The following values are all machine-learning estimates of the named functional's results, rather than calculations or measurements. Some random noise has been added.

Question: For an extra S atom between lattice sites in the interfacial region of HfN/Si(110) (remark: an idealized interface), what is the dopant segregation energy in ML-r2SCAN? Answer: -3.1 eV.
The minimum segregation energy (interface minus semiconductor interior, at the most favourable site) that ML-r2SCAN assigns to interstitial W in the interfacial region of NbGe2 (CrSi2 type)/Si(111) (remark: an idealized interface) is about -3.06 eV.
System: substitutional B on the Si site at the interface between Ga and SiGe(001) (remark: an idealized interface); functional: ML-r2SCAN; dopant segregation energy (positive if the dopant prefers the semiconductor interior to every interface site): -0.6 eV.
Estimated segregation energy (negative when the best interface site is more stable than a site inside the semiconductor) for the Sr/Si(111) heterointerface hosting the Pt_i defect (remark: an idealized interface) (ML-r2SCAN): -2.9 eV.
